Estimated by a model fitted to DFT

* Pt<sub>2</sub>B(10-10)/TaSb<sub>2</sub>(20-1) interface: ML-estimated r2SCAN+rVV10 work of separation 1.95 J/m2
* P-3m1 SiTe2(01-11) on P42/mnm RuO2(110): ML-estimated r2SCAN+rVV10 work of separation 1.38 J/m2